ML estimates for possibly hypothetical materials:

When the iron–zirconium anti-site defect pair in tetragonal FeZr<sub>3</sub> (P4<sub>2</sub>/mnm, tetragonal) (charge: 0) is calculated with ML-r2SCAN meta-GGA, the ΔE for site exchange of a nearby atom pair is 1.87 eV.